## TaLaOF$_6$ (space group P2$_1$), (101) face, from the bulk band edges
ML-HSE06 results
ionization potential (IP): 10.53 eV

## Mo$_4$Gd$_2$O$_{15}$ (space group P2$_1$/c), (100) face, from the bulk band edges
ML-HSE06 results
ionization potential (IP): 9.37 eV

## SbHgTe (space group R$\bar{3}$m), (0001) face, from the bulk band edges
ML-r2SCAN+rVV10 results
ionization potential (IP): 4.71 eV

## SrSi(PO4)2 (space group C2/m), (10-1) surface, from the bulk band edges
ML-r2SCAN results
ionization potential (IP): 8.27 eV

## BaAgAs (space group P63/mmc), (10-11) surface, from the bulk band edges
ML-HSE06 results
ionization potential (IP): 2.34 eV

## TiPrAgO$_4$ (space group P4/nmm), (001) face, from the bulk band edges
ML-r2SCAN results
remark: 4f levels left out
ionization potential (IP): 5.63 eV

## Sn$_4$Ba$_3$Ge$_2$ (space group Pnma), (112) face, from the bulk band edges
ML-HSE06 results
ionization potential (IP): 3.69 eV

## HgF2 (space group P21/c), (12-1) surface, from the bulk band edges
ML-HSE06 results
ionization potential (IP): 9.03 eV

## SnTiO$_4$ (space group Pnc2), (110) face, from the bulk band edges
ML-r2SCAN results
ionization potential (IP): 8.19 eV

## Fe$_4$Zn$_3$V$_6$Sc$_4$O$_{30}$ (space group P$\bar{1}$), (011) face, from the bulk band edges
ML-HSE06 results
ionization potential (IP): 8.34 eV

## Ga4GeO8 (space group C2/m), (112) surface, from the bulk band edges
ML-r2SCAN results
ionization potential (IP): 8.15 eV

## Be$_6$MgGeAsP$_5$ (space group P2), (010) face, from the bulk band edges
ML-HSE06 results
ionization potential (IP): 5.18 eV